Machine-learning estimates, not calculations

compound; symmetry; system; theory; remark; result
zircon, ZrSiO4; -; Re substituting for Zr next to an extra, interstitial Cr atom; surrogate HSE06; shallow levels aren't counted; ε(+5/+4) − E_V 1.44 eV
β-Ga2O3; -; first-neighbour pair formed by interstitial Mn and In at a site normally held by Ga; ML-estimated HSE06; -; binding energy for E_F pinned at the host's own trapped hole's level -0.09 eV
rutile SnO2; -; Ta_Sn-N_i complex; ML-estimated HSE06; -; binding energy evaluated at mid-gap -0.01 eV
4H-SiC; -; Ag substituting for C next to substitutional Cr on the C sublattice; estimated HSE06; shallow levels aren't counted; (-1/-2) level measured from the valence band maximum 2.55 eV
La2O3; -; Si_i carrying total charge +2, hexagonal; surrogate r2SCAN; -; hopping barrier for long-range diffusion 1.64 eV
InP; -; Ge on interstitial sites, q = +4, zinc-blende; surrogate r2SCAN; -; long-range migration barrier 1.92 eV
β-Si3N4; -; Be on Si's site next to Y on Si's site; surrogate HSE06; -; binding energy with the Fermi level at the conduction band's bottom -1 eV
rock-salt MgO; -; Cu-on-Mg substitution in the first coordination shell of the Mn_i defect; surrogate HSE06; shallow levels aren't counted; ε(+4/+3) − E_V 0.61 eV
zinc-blende GaAs; -; +3 state of Bi_i; ML-predicted HSE06; -; long-range migration barrier 1.55 eV
wurtzite GaN; -; complex of substitutional Y on the Ga sublattice and Y at a Ga site; ML-estimated HSE06; -; binding energy at E_F = the conduction band's bottom -0.11 eV
α-Al2O3; R-3c; Fe at an interstitial site and substitutional As on the O site side by side; ML-predicted HSE06; shallow levels aren't counted; transition level for +6/+5 relative to the VBM 0.46 eV
2H-WSe2; -; substitutional Nb on the W site adjacent to one Sr atom in place of a host W atom; estimated HSE06; shallow levels aren't counted; thermodynamic +1/0 level above the valence band 0.1 eV